{"compound": "(101) TiPb3O5 surface", "space_group": "P2_1, no. 4", "method": "ML-r²SCAN", "E_vac − E_VBM [eV]": 5.41}
{"compound": "(210) olivine-type SmNaGeO4 surface", "method": "ML-r²SCAN", "remark": "4f levels left out", "E_vac − E_VBM [eV]": 6.05}
{"compound": "(111) W2HfO8 surface", "space_group": "C2/c, no. 15", "method": "ML-r²SCAN", "E_vac − E_VBM [eV]": 8.42}
{"compound": "(120) InCdSbS surface", "space_group": "Pca2_1, no. 29", "method": "ML-r²SCAN", "E_vac − E_VBM [eV]": 5.20}
{"compound": "SrRuO5", "space_group": "P6422", "system": "(20-21) surface", "method": "ML-r2SCAN+U", "E_vac − E_VBM [eV]": 6.51}
{"compound": "(011) Sc2BaSe4 surface", "space_group": "Cccm, no. 66", "method": "ML-r2SCAN+rVV10", "E_vac − E_VBM [eV]": 5.79}
{"compound": "(-111) Mo3MgS4 surface", "space_group": "P-1, no. 2", "method": "ML-r²SCAN", "E_vac − E_VBM [eV]": 4.96}
{"compound": "(100) AlGaAs2 surface", "space_group": "P4_12_12, no. 92", "method": "ML-r2SCAN+rVV10", "E_vac − E_VBM [eV]": 5.49}
{"compound": "(10-12) VTlF3 surface", "space_group": "P6_3/mmc, no. 194", "method": "ML-r2SCAN+rVV10", "E_vac − E_VBM [eV]": 3.44}
{"compound": "(010) MnNa2Se2 surface", "space_group": "Ibam, no. 72", "method": "ML-r²SCAN", "E_vac − E_VBM [eV]": 4.39}
{"compound": "(100) V5Mn5Mg2O24 surface", "space_group": "P1, no. 1", "method": "ML-r²SCAN", "E_vac − E_VBM [eV]": 7.25}
{"compound": "(001) ErSF surface", "space_group": "P4/nmm, no. 129", "method": "ML-r²SCAN", "remark": "4f levels left out", "E_vac − E_VBM [eV]": 6.97}
{"compound": "(101) HfHgLi2F8 surface", "space_group": "I-4, no. 82", "method": "ML-GGA-PBEsol", "E_vac − E_VBM [eV]": 8.35}
{"compound": "(100) FeInF6 surface", "space_group": "Fm-3m, no. 225", "method": "ML-r²SCAN", "E_vac − E_VBM [eV]": 9.26}
{"compound": "(100) ZnMg2S3 surface", "space_group": "Cc, no. 9", "method": "ML-r2SCAN+D4", "E_vac − E_VBM [eV]": 6.70}
{"compound": "(010) TiCdN2 surface", "space_group": "Pna2_1, no. 33", "method": "ML-r²SCAN", "E_vac − E_VBM [eV]": 4.70}
{"compound": "(011) Si2OS3 surface", "space_group": "P222_1, no. 17", "method": "ML-r2SCAN+rVV10", "E_vac − E_VBM [eV]": 6.51}
{"compound": "(110) CaO surface", "space_group": "Fm-3m, no. 225", "method": "ML-r²SCAN", "E_vac − E_VBM [eV]": 4.10}
{"compound": "(013) Mg2CaSe3 surface", "space_group": "Immm, no. 71", "method": "ML-r²SCAN", "E_vac − E_VBM [eV]": 5.18}
{"compound": "(010) In2Zn3S6 surface", "space_group": "P2_1/c, no. 14", "method": "ML-r²SCAN", "E_vac − E_VBM [eV]": 6.36}
{"compound": "(01-12) Cu2La3Sb3O14 surface", "space_group": "R-3m, no. 166", "method": "ML-r2SCAN+U", "E_vac − E_VBM [eV]": 5.50}
{"compound": "(10-10) Ta2MgN4 surface", "space_group": "P6_3mc, no. 186", "method": "ML-r²SCAN", "E_vac − E_VBM [eV]": 5.32}
{"compound": "(0001) TcIn2I6 surface", "space_group": "R-3, no. 148", "method": "ML-r²SCAN", "E_vac − E_VBM [eV]": 5.69}
{"compound": "(211) VZr2GaO8 surface", "space_group": "P-1, no. 2", "method": "ML-r²SCAN", "E_vac − E_VBM [eV]": 7.37}
{"compound": "(010) Cr9O10 surface", "space_group": "Pna2_1, no. 33", "method": "ML-r2SCAN+U", "E_vac − E_VBM [eV]": 4.34}
{"compound": "(001) AgLi2Br2Cl surface", "space_group": "Cmc2_1, no. 36", "method": "ML-r2SCAN+rVV10", "E_vac − E_VBM [eV]": 6.95}
{"compound": "(010) Cu2As3O5N3 surface", "space_group": "Cmc2_1, no. 36", "method": "ML-GGA-PBEsol", "E_vac − E_VBM [eV]": 6.47}
{"compound": "(11-20) AlN surface", "space_group": "P3m1, no. 156", "method": "ML-r2SCAN+rVV10", "E_vac − E_VBM [eV]": 5.89}
{"compound": "(131) ZrRb2B2N6O18 surface", "space_group": "C2, no. 5", "method": "ML-r²SCAN", "E_vac − E_VBM [eV]": 6.78}
{"compound": "(10-14) TiMgBi2O6 surface", "space_group": "R3, no. 146", "method": "ML-r²SCAN", "E_vac − E_VBM [eV]": 5.96}
{"compound": "(33-1) SrB2O4 surface", "space_group": "Cm, no. 8", "method": "ML-r²SCAN", "E_vac − E_VBM [eV]": 6.09}
{"compound": "(20-1) NdO2H2Cl surface", "space_group": "P2_1/m, no. 11", "method": "ML-r2SCAN+rVV10", "remark": "4f levels left out", "E_vac − E_VBM [eV]": 7.03}